Estimated by a model fitted to DFT

ML-r²SCAN+rVV10 predicts that the Ir(111)/LiCl(110) interface (remark: this method failed a lab check: a work of adhesion's change between two substrates) has a work of separation of 0.63 J/m².
ML-r²SCAN+rVV10 predicts that an AlB2(10-11)/wurtzite CuI(10-10) stack (remark: this method failed a lab check: work of separation) has a work of separation of 0.77 J/m².
ML-r²SCAN+rVV10 gives a Cu3Sn(001)/Co2B(110) stack a work of separation of 3.37 J/m².
ML-r²SCAN+rVV10 predicts that a Ti5Al2C3(0001)/cubic ZnS(110) stack (remark: this method failed a lab check: work of separation) has a work of separation of 2.95 J/m².
ML-r²SCAN+rVV10 predicts that a MoO3(100)/InN(11-20) stack has a work of separation of 0.44 J/m².
ML-r²SCAN+rVV10 predicts that a Sr(10-10)/BeO(10-10) stack (remark: this method failed a lab check: work of separation) has a work of separation of 0.71 J/m².
ML-r²SCAN+rVV10 gives an YSb(100)/LiZn(111) stack a work of separation of 0.82 J/m².
ML-r²SCAN+rVV10 gives I4/mmm TiGa3(001) on I41/amd Sn(101) a work of separation of 1.79 J/m².
ML-r²SCAN+rVV10 predicts that an In(101)/TbAs(100) stack has a work of separation of 0.84 J/m².
ML-r²SCAN+rVV10 predicts that a PtP2(110)/Ba2CaWO6(112) stack has a work of separation of 1.7 J/m².
ML-r²SCAN+rVV10 gives a Cu3NbS4(100)/Ge(100) stack a work of separation of 0.72 J/m².
ML-r²SCAN+rVV10 gives Cmcm Zr3AlN(010) on Fm-3m K2S(111) (remark: this method failed a lab check: work of separation) a work of separation of 0.83 J/m².
ML-r²SCAN+rVV10 predicts that a Ta(110)/Cu(100) stack has a work of separation of 3.96 J/m².
ML-r²SCAN+rVV10 predicts that a Ta5B6(010)/Zr3AlN(010) stack has a work of separation of 5.2 J/m².
ML-r²SCAN+rVV10 gives a hexagonal NbN(10-12)/Mg2V2O7(001) stack (remark: this method failed a lab check: work of separation) a work of separation of 2.29 J/m².
ML-r²SCAN+rVV10 gives C2221 Y3TaO7(100) on I-43d Sc4C3(110) a work of separation of 2.81 J/m².
ML-r²SCAN+rVV10 predicts that P21/m Ta2Se3(10-1) on Pbcn W2C(010) has a work of separation of 1.88 J/m².
ML-r²SCAN+rVV10 predicts that Ni(111) on WO2(100) (tugarinovite structure) (remark: this method has passed no lab check, and failed one on pairs that react) has a work of separation of 2.29 J/m².
ML-r²SCAN+rVV10 gives a NdZn(110)/rhombohedral InSe(0001) stack (remark: this method failed a lab check: work of separation) a work of separation of 1.14 J/m².
ML-r²SCAN+rVV10 predicts that a SrCO3(001)/K2SO4(100) stack has a work of separation of 0.78 J/m².
ML-r²SCAN+rVV10 predicts that a Mo2N(100)/LaRh2(110) stack has a work of separation of 3.19 J/m².
ML-r²SCAN+rVV10 gives a MoN(10-10)/Rh2P(100) stack a work of separation of 4.57 J/m².
ML-r²SCAN+rVV10 gives P63/mmc Hf(10-10) on Pnma BaBr2(101) (remark: this method failed a lab check: work of separation) a work of separation of 1.03 J/m².
ML-r²SCAN+rVV10 predicts that a W2C(010)/CuAu(101) stack has a work of separation of 3.59 J/m².